At the ML-r²SCAN level, ordered Zn₀.₅Hg₀.₅Te₀.₅S₀.₅ (No. 4) shows an electronic permittivity of 8.7.

At the ML-r²SCAN+rVV10 level, a (112̄3)-oriented surface of K₂Te (No. 194) shows a surface energy of 0.32 J/m².

At the ML-r²SCAN+rVV10 level, Fm3̄m Pd(100) on top of R3̄m YOF(011̄2), fit 2 (remark: this method failed a lab check) shows a work of separation of 0.90 J/m².

At the ML-r²SCAN+rVV10 level, I4̄2m Cu₂ZnGeS₄(001) on top of Cmcm BaZnOS(010) (remark: this method failed a lab check) shows a work of separation of 0.61 J/m².

According to ML-r²SCAN+rVV10, amorphous Al₂O₃-SiO₂-P₂O₅ (40 mol% SiO₂ and 14.4 mol% P₂O₅, balance Al₂O₃) (remark: a learned potential made the glass) has a Young's modulus of 91 GPa.

At the ML-HSE06 with spin–orbit coupling level, the junction between Al₀.₀₆₂₅Ga₀.₉₃₇₅As₀.₈₇₅P₀.₁₂₅ and InₓGa₁₋ₓP (x = 0.375), (001) orientation, at the in-plane lattice constant of AlAs (remark: this method failed a lab check) shows a hole barrier from the first layer into the second of 0.35 eV.

According to ML-r²SCAN, Al3Be on amorphous ZrO2 with 7 O/nm² between them (remark: a learned potential made the glass; this method failed a lab check) has an effective work function of 3.57 eV.

According to an ML model of a learned potential, amorphous Ta₂O₅-Al₂O₃-SiO₂-SrO (27.2 mol% Ta₂O₅, 19.9 mol% Al₂O₃ and 16.2 mol% SrO, balance SiO₂) has a density of 4.71 g/cm³.

According to ML-r²SCAN+U, Fe₂MoO₆ (No. 5) has a shear modulus of 17.6 GPa.

At the ML-r²SCAN level, a (131)-oriented surface of Ba₈Mg₄PtAu₃ (No. 10) shows a surface energy of 0.42 J/m².

According to ML-HSE06 with spin–orbit coupling, the junction between AlₓGa₁₋ₓSb (x = 0.9375) and ZnₓMg₁₋ₓTe (x = 0.9375), (110) orientation, at the in-plane lattice constant of InAs (remark: this method failed a lab check) has an electron barrier from the first layer into the second of 0.12 eV.

At the ML-r²SCAN level, a (101̄4)-oriented surface of ordered Ba₀.₅Sr₃.₅Al₆O₁₂Se (No. 160) shows a surface energy of 1.29 J/m².

At the ML-r²SCAN level, Sr2Ir3O8 (R-3m) (remark: without LO-TO splitting) shows a highest zone-center phonon of 620 cm⁻¹.

According to ML-r²SCAN, Ca₂Ir₁₂B₇ (No. 8) has a plasma frequency of 2.79 eV.

At the ML-r²SCAN+rVV10 level, C₁₆H₁₂BF₄FeNO₂ (No. 2) shows a formation energy of -0.47 eV per atom.

According to ML-r²SCAN, the tantalum–rubidium anti-site defect pair in RbTaS₂ (No. 194) (charge: 0) has an energy to exchange two nearby atoms of 6.50 eV.

At the ML-HSE level, interstitial H in Ba5(BO3)3Br (C2221) (remark: further charges may be stable) shows a transition level above valence band (+1/0) of 3.39 eV.

At the ML-r²SCAN+rVV10 level, a (121)-oriented surface of Rb₂AgInSb₂ (No. 72) shows a surface energy of 0.37 J/m².

At the ML-HSE level, Cs₂SiTe₃ (No. 9) shows an estimated band gap of 2.14 eV.

According to ML-HSE06 with spin–orbit coupling, GaP0.125Sb0.875/InAs on InP(001) (remark: this method failed a lab check) has an electron barrier from the first layer into the second of -0.98 eV.

At the ML-r²SCAN+rVV10 level, amorphous C₀.₇Si₀.₃ (2.468 g/cm3) (remark: a learned potential made the glass) shows a Young's modulus of 214 GPa.

At the ML-r²SCAN level, a neutral Hf vacancy in HfCoSi2 (P4/nmm) (Hf-rich) shows a formation energy of 4.17 eV.

At the ML-r²SCAN with HSE06 band edges level, V3Ir on ZnS(110) (remark: this method failed a lab check) shows an electron barrier of 1.22 eV.

At the ML-r²SCAN+rVV10 level, amorphous Se₅₃Ge₂₄Te₂₃ (remark: a learned potential made the glass) shows a density of 4.54 g/cm³.